These calculated values have been blurred a little, so none is exact

Formula, Space group, System, Theory, Remark, Result
monoclinic HfO2, -, La on Hf's site next to interstitial Cu, approximate HSE06, the host may rearrange around La_Hf(+2), Fermi-level-dependent binding energy at the host's own trapped hole's level -0.32 eV
BN, P63/mmc, "migration of interstitial antimony, hexagonal, charge -1", approximate r2SCAN, "The lowest form's or the saddle's largest moves, in the smaller cell and then in HSE06, add up to over 0.8 Å, so HSE06's value is less sure", energy barrier for diffusion (excluding formation) (within the (0 0 1) plane) 0.05 eV
zinc-blende GaP, -, complex of a vacant Ga site and the N-on-P substitution at nearest-neighbour separation, approximate HSE06, N_P–v_Ga can rearrange into a lower defect; v_Ga can rearrange into a lower defect, binding energy (positive if they attract) (N_P(0) + v_Ga(0) → N_P–v_Ga(0)) -0.35 eV
Si3N4, P63/m, "interstitial O atoms [-2], β-phase", approximate r2SCAN, -, long-range migration barrier (along [0 0 1]) 0.32 eV